# Output of a DFT surrogate for materials that may not exist (not first-principles results)

With ML-DFT-r2SCAN, we obtain for (Sn,Na)O_x-inserted amorphous SiO₂/HfO₂ (inserted cations: 75% Sn, 25% Na) (remark: a learned potential made the glass; this method failed a lab check; the HfO2 is largely crystalline) a ΔVt of -0.45 V.

With ML-DFT-r2SCAN, we obtain for (Y,Mg)O_x-inserted amorphous SiO₂/HfO₂ (inserted cations: 75% Y, 25% Mg) (remark: a learned potential made the glass; this method failed a lab check; the HfO2 is largely crystalline) a ΔVt of -0.39 V.

Calculations on amorphous SiO2/HfO2 with an oxide layer of 50% Pa and 50% Ti, at 3.6×10¹⁴ cations/cm² with ML-DFT-r2SCAN (remark: a learned potential made the glass; this method failed a lab check; the HfO2 is largely crystalline) yield a ΔVt of -0.15 V.

With ML-DFT-r2SCAN, we obtain for (Ho,Ta)O_x-inserted amorphous SiO₂/HfO₂ (inserted cations: 75% Ho, 25% Ta) (remark: a learned potential made the glass; this method failed a lab check; the HfO2 is largely crystalline) a ΔVt of -0.23 V.

With ML-DFT-r2SCAN, we obtain for amorphous SiO2/HfO2 with an oxide layer of 50% Hg and 50% In, at 3.6×10¹⁴ cations/cm² (remark: a learned potential made the glass; this method failed a lab check; the HfO2 is largely crystalline) a ΔVt of -0.53 V.

Calculations on (Al,In)O_x-inserted amorphous SiO₂/HfO₂ (inserted cations: 50% Al, 50% In) with ML-DFT-r2SCAN (remark: a learned potential made the glass; this method failed a lab check; the HfO2 is largely crystalline) yield a ΔVt of -0.01 V.

Calculations on (Sn,V)O_x-inserted amorphous SiO₂/HfO₂ (inserted cations: 75% Sn, 25% V) with ML-DFT-r2SCAN (remark: a learned potential made the glass; this method failed a lab check; the HfO2 is largely crystalline) yield a ΔVt of -0.08 V.

Calculations on (Ti,C)O_x-inserted amorphous SiO₂/HfO₂ (inserted cations: 75% Ti, 25% C) with ML-DFT-r2SCAN (remark: a learned potential made the glass; this method failed a lab check; the HfO2 is largely crystalline) yield a ΔVt of -0.17 V.